Calculated results with some random noise added

{"formula": "HfO2", "sg": "Pca21", "case": "Al_Hf-Sr_Hf complex", "xc": "approximate HSE06", "remark": "the host may rearrange around Al_Hf–Sr_Hf(0); the host may rearrange around Al_Hf–Sr_Hf(-1)", "transition level above valence band (0/-1) [eV]": 0.37}